{"formula": "Ta3FeTl7", "sg": "Cmcm", "xc": "ML-DFT-r2SCAN", "elastic modulus c33 [GPa]": 110}
{"formula": "MgZr4(PO4)6", "sg": "R-3", "xc": "ML-DFT-r2SCAN", "elastic modulus c33 [GPa]": 156}